Predictions of a model fitted to DFT for known or invented materials:

Within ML-HSE06+SOC, the In0.3125Al0.125Ga0.5625N/In0.0625Al0.8125Ga0.125N heterojunction (substrate: GaN(0001)) (remark: this method failed a lab check) is found to have a ΔE_v (In0.3125Al0.125Ga0.5625N relative to In0.0625Al0.8125Ga0.125N) of 0.73 eV.

the In0.125Al0.875As/In0.875Al0.125As heterojunction (substrate: GaAs0.4375Sb0.5625(110)) was studied in ML-HSE06+SOC (remark: this method failed a lab check), where its ΔE_v (In0.125Al0.875As relative to In0.875Al0.125As) equals -0.40 eV.